- V2RuPt [C2/m], Pt and V on each other's sites, charge: 0: ML-r2SCAN site-exchange energy for two neighboring atoms 1.06 eV